Cu7AgP4S20 [Pm] was studied in ML-HSE06+D3 (remark: without LO-TO splitting), where its maximum zone-center phonon frequency (no LO-TO splitting) equals 617 cm-1. amorphous Si63Y21Mg10Ba6 oxynitride with 18% N was studied in ML-r²SCAN (remark: a learned potential made the glass), where its total dielectric constant (electronic + ionic) equals 9.2. Within ML-r²SCAN, CsScP2C2O11 [P-1] is found to have a r2SCAN-BTE orientationally averaged lattice thermal conductivity at 300 K in the isotopically pure limit of 1.09 W/mK. Within ML-r²SCAN, Rb2W4O13 [P-1] is found to have an estimated energy gap of 2.99 eV. amorphous Ge18Sb14As6Se62 was studied in ML-r2SCAN+D3 (remark: a learned potential made the glass), where its formation energy per atom (ΔEf) equals -0.17 eV atom⁻¹. Within an ML model of a dielectric-dependent hybrid with spin–orbit coupling, LaScO3/NaSbO3 on Ba0.5Sr0.5TiO3(001) (remark: this method failed a lab check) is found to have a valence band offset ΔEv (positive if lower in NaSbO3) of 0.66 eV. ordered Mg0.5Zn0.5S [I-42d] (at T = 300 K) was studied in ML-r²SCAN, where its isotopically pure lattice thermal conductivity equals 15.7 W/mK. Within ML-r2SCAN+rVV10, the Co(OH)2 homobilayer (remark: this method failed a lab check) is found to have a work of adhesion (Wad) of 0.621 J m⁻².